Learned estimates of DFT results for real and hypothetical materials (not calculations).

1. amorphous As17Se67In16: ML-r2SCAN+rVV10 (remark: a learned potential made the glass) formation energy per atom (E_form) -0.20 eV per atom